Estimated by a model fitted to DFT

ML-predicted HSE06 gives the nearest-neighbour configuration of a single S atom replacing As and an empty Al lattice site in zinc-blende AlAs a binding energy (attraction positive) for S_As(+1) + v_Al(-3) → S_As–v_Al(-2) of 1.73 eV.

ML-HSE06 predicts that the Si_Al substitutional defect immediately neighbouring Nb on the Al sublattice in w-AlN has a complex binding energy, Nb_Al(+2) + Si_Al(+1) → Nb_Al–Si_Al(+3) of -1.01 eV.

ML-predicted HSE06 predicts that Au on the C sublattice immediately neighbouring the Fe_i defect in 4H-SiC (P63mc) has a binding energy (positive if they attract) (Au_C(-2) + Fe_i(0) → Au_C–Fe_i(-2)) of 1.56 eV.

surrogate HSE06 gives Re on Zr's site next to a vacancy of Hf in Hf0.5Zr0.5O2 in hafnia's polar orthorhombic form, with Hf and Zr in alternate (001) planes a binding energy of the pair in charge state -2 of 1.79 eV.

surrogate HSE06 predicts that one Na atom in place of a host Zn atom with an extra Co atom between lattice sites as its nearest neighbour in zincite (ZnO) has a charge-neutral pair binding energy of 3.3 eV.

ML-HSE06 gives interstitial Ga next to interstitial Na in beta-Ga2O3 (C2/m) a binding energy associated with Ga_i(+1) + Na_i(+1) → Ga_i–Na_i(+2) of -0.18 eV.

ML-estimated HSE06 gives the 1NN complex of B at a site normally held by Si with one Sn atom in place of a host Si atom in beta-Si3N4 (P63/m) a E_B (neutral) of 0.32 eV.

surrogate HSE06 predicts that Se at an As site next to W on the B site in zinc-blende BAs has a fixed-charge binding energy (q = +1) of 0.7 eV.

ML-predicted HSE06 gives a nearest-neighbor pair of a C atom occupying an O site and Be in place of one Si atom in alpha-quartz SiO2 (P3221) a fixed-charge binding energy for Be_Si(-1) + C_O(0) → Be_Si–C_O(-1) of 2.56 eV.

ML-estimated HSE06 predicts that Li at an interstitial site next to the As-on-Si substitution in zinc-blende SiGe (an ordered alloy) has an energy gain upon As_Si(+1) + Li_i(+1) → As_Si–Li_i(+2) of -0.35 eV.

ML-HSE06 predicts that Al on the Ti site paired with Zr at a Ti site in rutile TiO2 has a Fermi-level-dependent binding energy at mid-gap of -0.05 eV.

ML-predicted HSE06 predicts that a complex of W at a Ga site and a Mn interstitial in wurtzite GaN (P63mc) has a pair binding energy at total charge +1 of 0.88 eV.

ML-predicted HSE06 gives Cl on P's site next to Fe on In's site in zinc-blende InP (F-43m) a pair binding energy at total charge +1 of 1.13 eV.

surrogate HSE06 predicts that the Be_Al-F_O pair in corundum (Al2O3) has a neutral complex dissociation energy of 7.89 eV.

ML-predicted HSE06 predicts that the Al_Hf substitutional defect adjacent to a vacancy left by a missing Hf atom in monoclinic HfO2 has a binding energy for Al_Hf(-1) + v_Hf(-4) → Al_Hf–v_Hf(-5) of -0.01 eV.

ML-estimated HSE06 predicts that the Zn_Ga-Zr_Ga complex in zinc-blende GaAs (F-43m) has a pair binding energy (Zn_Ga(-1) + Zr_Ga(+1) → Zn_Ga–Zr_Ga(0)) of 0.32 eV.